Machine-learning estimates, not calculations

crystal, symmetry, system, functional, result
wurtzite AlN, -, Sn_Al-H_i complex, estimated HSE06, pair binding energy for a Fermi level at mid-gap 0.21 eV
zinc-blende SiGe, -, "Mn occupying one Si site and Be substituting for Si on neighbouring sites, an ordered alloy", surrogate HSE06, binding energy (positive if they attract) (Be_Si(-2) + Mn_Si(+1) → Be_Si–Mn_Si(-1)) 0.63 eV
monoclinic ZrO2, -, 1NN complex of C occupying one Zr site with Ga at a site normally held by Zr, surrogate HSE06, binding energy (positive if they attract) (C_Zr(+2) + Ga_Zr(+1) → C_Zr–Ga_Zr(+3)) 1.15 eV
wurtzite GaN, -, O on the N sublattice next to one C atom in an interstitial position, ML-estimated HSE06, binding energy for E_F pinned at the valence band's top -1.36 eV
cubic In2O3, -, Ga on In's site next to Na on In's site, estimated HSE06, defect-pair binding energy for Ga_In(0) + Na_In(-2) → Ga_In–Na_In(-2) 0.11 eV
cubic CdTe, -, vacancy on the Cd sublattice paired with one Cu atom in an interstitial position at nearest-neighbour distance, ML-estimated HSE06, binding energy (positive if they attract) (v_Cd(0) + Cu_i(+1) → v_Cd–Cu_i(+1)) 0.42 eV
beta-Ga2O3, C2/m, "interstitial N next to interstitial vanadium (V, which isn't a vacancy)", ML-HSE06 hybrid DFT, binding energy (positive if they attract) (N_i(0) + vanadium_i(+2) → N_i–vanadium_i(+2)) 1.58 eV
α-quartz SiO2, -, P_O-V_O complex, ML-estimated HSE06, binding energy with pair and constituents neutral 1.14 eV
germanium, -, single Te atom replacing Ge with As occupying one Ge site as its nearest neighbour, surrogate HSE06, neutral-state association energy 0.29 eV
zinc-blende GaAs, -, In_Ga-Na_i complex, surrogate HSE06, binding energy at E_F = the valence band's top 0.04 eV
3C-GaP, -, La substituting for Ga next to a Ga_i interstitial, estimated HSE06, charge-neutral pair binding energy 0.28 eV
HfZrO4, Pc, "single Co interstitial adjacent to one Ca atom in place of a host Zr atom, an ordered alloy", ML-predicted HSE06, binding energy (positive if they attract) (Ca_Zr(-2) + Co_i(+2) → Ca_Zr–Co_i(0)) 1.03 eV
zinc-blende ZnSe, -, interstitial Cr beside C substituting for Se, ML-predicted HSE06, "energy lowering upon pairing, C_Se(0) + Cr_i(+1) → C_Se–Cr_i(+1) 1.72 eV"
wurtzite ZnO, -, Ge_Zn-Zn_i complex, estimated HSE06, stabilization energy of the pair in Ge_Zn(0) + Zn_i(+2) + e⁻ → Ge_Zn–Zn_i(+1) 1.02 eV
HfO2, Pca21, Cr_i-N_i complex, ML-HSE06, binding energy evaluated at mid-gap 1.19 eV
4H-SiC, P63mc, chlorine atom at an interstitial site beside a tin atom occupying a silicon site, ML-predicted HSE06, fixed-charge binding energy for Sn_Si(0) + Cl_i(-1) → Sn_Si–Cl_i(-1) 0.14 eV
alpha-Al2O3, R-3c, extra O atom between lattice sites and the Zn_Al substitutional defect on neighbouring sites, ML-HSE06, pair binding energy at total charge -1 0.25 eV
CuAu-I ordered InGaAs2, P-4m2, "Be on Ga's site next to Li on In's site, an ordered alloy", ML-predicted HSE06, association energy for Be_Ga(-1) + Li_In(0) → Be_Ga–Li_In(-1) 0.07 eV
hexagonal La2O3, -, Na_i-O_i complex, ML-HSE06, binding energy (positive if they attract) (Na_i(+1) + O_i(-2) → Na_i–O_i(-1)) 0.69 eV
ceria (CeO2), Fm-3m, substitutional C on the Ce site adjacent to a single Na atom replacing Ce, estimated HSE06, neutral complex dissociation energy 1.37 eV
bulk 2H-WS2, -, F_i interstitial beside substitutional N on the S sublattice, ML-HSE06, energy gain upon N_S(-1) + F_i(-1) → N_S–F_i(-2) -0.26 eV
rutile GeO2, -, nearest-neighbour pair of W substituting for Ge and one B atom in place of a host Ge atom, ML-predicted HSE06, binding energy (positive if they attract) (between neutral defects) 3.46 eV
2H-MoS2, P63/mmc, Hf on Mo's site next to N on S's site, surrogate HSE06, binding energy (positive if they attract) (Hf_Mo(0) + N_S(0) → Hf_Mo–N_S(0)) 0.48 eV
zircon-type HfSiO4, -, Mo_Si substitutional defect next to Ti occupying one Hf site, ML-HSE06, complex binding energy for total charge 0 0.75 eV
cubic Y2O3, Ia-3, N on O's site next to S on O's site, ML-predicted HSE06, binding energy (positive if they attract) (between neutral defects) 0.35 eV
rutile SnO2, P42/mnm, Te_O substitution beside La at a Sn site, surrogate HSE06, binding energy of the pair in charge state +1 1.64 eV
rutile TiO2, P42/mnm, Li on the Ti sublattice in the first coordination shell of C occupying one O site, ML-HSE06, neutral complex dissociation energy 7.04 eV
rhombohedral LaAlO3, -, nearest-neighbor pair of Ti replacing a La atom and Ca on the La site, ML-HSE06, binding energy in the neutral charge state 3.16 eV
2H-WSe2, -, B on W's site next to C on Se's site, ML-predicted HSE06, binding energy (positive if they attract) (Fermi level at the valence band's top) 0.32 eV
orthorhombic Si2N2O, -, nearest-neighbour configuration of P occupying one O site and the Na interstitial, ML-HSE06, binding energy when E_F lies at the conduction band's bottom 0.09 eV
silicon, -, substitutional S on the Si site in the first coordination shell of the Pd-on-Si substitution, surrogate HSE06, reaction energy gain for Pd_Si(0) + S_Si(+2) → Pd_Si–S_Si(+2) 1.24 eV